At the ML-r2SCAN+rVV10 level, a-TiO₀.₄N₁.₀₇ (remark: a learned potential made the glass) shows a Young's modulus of 170 GPa.